Properties predicted by machine learning for materials that may not exist (not simulated directly)

[ML-r²SCAN] Be₂InC₂N₅ [C2, No. 5], (130)-oriented surface: ionization potential = 5.61 eV
[ML-r2SCAN and HSE06] LiNi₂ReO₆ [P2₁/c, No. 14]: static permittivity = 16.5
[ML-r²SCAN] SrPtAl₅ [P4/mmm, No. 123], (111)-oriented surface: work function = 3.55 eV
[ML-r²SCAN] Pb(BF4)2 [C2/m]: bulk modulus = 35.5 GPa